β-Al1.5In0.5O3/β-Al0.5In0.25Ga1.25O3 on β-Al0.25In0.5Ga1.25O3(010) by an ML model of a dielectric-dependent hybrid + SOC (remark: this method failed a lab check) => CBM of β-Al0.5In0.25Ga1.25O3 relative to β-Al1.5In0.5O3 -0.59 eV
Ba0.5Sr0.5HfO3/La0.5Y0.5ScO3 on LaScO3(001) by an ML model of a dielectric-dependent hybrid + SOC (remark: this method failed a lab check) => CBM of La0.5Y0.5ScO3 relative to Ba0.5Sr0.5HfO3 0.72 eV
PbZrO3/K0.5Ag0.5NbO3 heterostructure grown on PrScO3(001) by an ML model of a dielectric-dependent hybrid + SOC (remark: this method failed a lab check) => CBM of K0.5Ag0.5NbO3 relative to PbZrO3 -1.20 eV
K0.5Ag0.5NbO3/KTaO3 on SrTiO3(001) by an ML model of a dielectric-dependent hybrid + SOC (remark: this method failed a lab check) => CBM of KTaO3 relative to K0.5Ag0.5NbO3 0.57 eV
Ca0.5Pb0.5HfO3/LaScO3 heterostructure grown on Ba0.5Sr0.5Hf0.25Sn0.75O3(001) by an ML model of a dielectric-dependent hybrid + SOC (remark: this method failed a lab check) => CBM of LaScO3 relative to Ca0.5Pb0.5HfO3 0.70 eV
β-Ga2O3/β-AlGaO3 heterostructure grown on β-In0.25Ga1.75O3(001) by an ML model of a dielectric-dependent hybrid + SOC (remark: this method failed a lab check) => CBM of β-AlGaO3 relative to β-Ga2O3 0.85 eV
β-Al1.25In0.5Ga0.25O3/β-Al1.5In0.25Ga0.25O3 heterostructure grown on β-Al0.75Ga1.25O3(001) by an ML model of a dielectric-dependent hybrid + SOC (remark: this method failed a lab check) => CBM of β-Al1.5In0.25Ga0.25O3 relative to β-Al1.25In0.5Ga0.25O3 0.50 eV
β-Al0.5In0.25Ga1.25O3/β-Al0.75Ga1.25O3 on β-AlGaO3(−201) by an ML model of a dielectric-dependent hybrid + SOC (remark: this method failed a lab check) => CBM of β-Al0.75Ga1.25O3 relative to β-Al0.5In0.25Ga1.25O3 0.39 eV
KTaO3/Sr0.5Pb0.5Sn0.75Ti0.25O3 on AgNbO3(001) by an ML model of a dielectric-dependent hybrid + SOC (remark: this method failed a lab check) => CBM of Sr0.5Pb0.5Sn0.75Ti0.25O3 relative to KTaO3 1.10 eV
BiGaO3/CaZrO3 on SrGeO3(001) by an ML model of a dielectric-dependent hybrid + SOC (remark: this method failed a lab check) => CBM of CaZrO3 relative to BiGaO3 1.48 eV
BaHf0.5Ti0.5O3/BaSnO3 heterostructure grown on LaInO3(001) by an ML model of a dielectric-dependent hybrid + SOC (remark: this method failed a lab check) => CBM of BaSnO3 relative to BaHf0.5Ti0.5O3 -1.53 eV
SrZr0.75Hf0.25O3/AgNbO3 on BaSnO3(001) by an ML model of a dielectric-dependent hybrid + SOC (remark: this method failed a lab check) => CBM of AgNbO3 relative to SrZr0.75Hf0.25O3 -2.52 eV